Q: What does ML-r2SCAN meta-GGA give for tetragonal GaRuV in I4mm?
A: The ΔHf is -0.39 eV per atom.